Surrogate-model predictions

1. monoclinic HfO2, tellurium on the oxygen site paired with interstitial hafnium: estimated HSE06 (remark: shallow levels aren't counted) +4/+3 transition level relative to the CBM (downward) 2.2 eV
2. rhombohedral LaAlO3, Ga replacing an O atom paired with a Li_Al substitution: ML-estimated HSE06 (remark: shallow levels aren't counted) energy of the +3/+1 transition below the conduction band bottom 2.82 eV
3. bixbyite Y2O3, P on Y's site next to interstitial Fe: surrogate HSE06 (remark: shallow levels aren't counted) -2/-3 thermodynamic level below the CBM 0.28 eV
4. fluorite CaF2, Zn substituting for Ca directly beside substitutional Li on the Ca site: surrogate HSE06 (remark: shallow levels aren't counted) E_C − ε(-1/-3) 0.96 eV
5. bixbyite In2O3, Fe substituting for In immediately neighbouring one Sc atom in place of a host In atom: estimated HSE06 (remark: shallow levels aren't counted) transition level below conduction band (+1/0) 1.97 eV
6. wurtzite GaN, nearest-neighbour pair of Si occupying one N site and a single N vacancy: ML-estimated HSE06 (remark: shallow levels aren't counted) E_C − ε(+2/+1) 2.28 eV
7. bixbyite Sc2O3, complex of Ag substituting for Sc and substitutional Si on the O sublattice: ML-estimated HSE06 (remark: shallow levels aren't counted) depth of the +6/+5 level below the CBM 5.25 eV
8. rutile SnO2, B on Sn's site next to a vacancy of Sn: ML-predicted HSE06 (remark: shallow levels aren't counted) transition level below conduction band (0/-1) 1.38 eV